Estimates from a network trained on simulations for possibly hypothetical materials (not calculations)

With ML-r²SCAN, we obtain for CuPd$_{2}$Zn$_{5}$ in I4/mmm an unscreened plasma frequency of 7.80 eV.

Calculations on B$_{6}$Ta$_{5}$ in P2$_{1}$2$_{1}$2$_{1}$ with ML-r²SCAN yield an electrical resistivity at 300 K of 23.7 micro-ohm cm.